compound, method, remark, conduction band offset of KNb0.25Sb0.75O3 with respect to BiInO3 [eV]
"BiInO3/KSb0.75Nb0.25O3 heterojunction, pseudomorphic on PrScO3(001)", an ML model of a dielectric-dependent hybrid with spin–orbit coupling, this method failed a lab check, -1.81